| Formula | Symmetry | System | Functional | Remark | Result |
|---|---|---|---|---|---|
| LiYO2(O2) | Cm | (001) surface, from the bulk band edges | ML-r²SCAN | - | ionization energy 5.12 eV |
| CoAl(110) on Mg-ended KMgF3(001) (cubic perovskite structure) | - | - | ML-r²SCAN+rVV10 | this method failed a lab check | work of separation (WoS) 0.46 J/m^2 |
| amorphous Si0.59La0.26Zr0.15O1.55N0.21 | - | - | ML-r²SCAN+rVV10 | a learned potential made the glass | density 4.12 g/cc |
| Y2CoO4 | Cmce | (100)-oriented surface | ML-r²SCAN | - | ionization energy 4.47 eV |
| FeI2 (2L) | - | - | ML-r²SCAN+rVV10 | this method failed a lab check | interlayer separation energy 0.216 J/m^2 |
| Ca4ScFeAl2O10 | P21/c | (100)-oriented surface | ML-r²SCAN | - | ionization energy 5.24 eV |
| Cmcm TiSi2(010) on Pnma SrCO3(101) | - | - | ML-r²SCAN+rVV10 | this method failed a lab check | work of interfacial separation 0.77 J/m^2 |
| V-ended V2AlC(0001) (211 MAX type) covered by Pt3Sn(111) | - | - | ML-r²SCAN+rVV10 | this method failed a lab check | work of separation (WoS) 4.97 J/m^2 |
| YNdO2Se | Cmc21 | neutral Nd vacancy (V_Nd), under neodymium-rich conditions | ML-r²SCAN | - | formation energy 11.02 eV |
| Sr2Ca2As2S | I4/mmm | - | ML-r²SCAN+rVV10 | - | compression modulus 48.0 GPa |
| Al3V8Zn3W2 | Pmmm | - | ML-r²SCAN | - | plasma frequency 2.06 eV |
| Sr6SeS5 | C2/m | - | ML-r²SCAN | - | hole effective mass mp* 0.93 mₑ |
| RbKLiBiO3 | P21/m | - | ML-r²SCAN | - | G 14.4 GPa |
| amorphous Ge46Ga10S44 | - | - | ML-r²SCAN+D3 | a learned potential made the glass | formation energy per atom -0.21 eV per atom |
| P21/c LaTaO4(100) on F-43m InSb(111)A | - | - | ML-r²SCAN+rVV10 | this method failed a lab check | work of interfacial separation 0.63 J/m^2 |
| Zr2CuGe4 | Cmcm | (110)-oriented surface | ML-RPBE | - | DFT-RPBE CO adsorption energy -1.08 eV |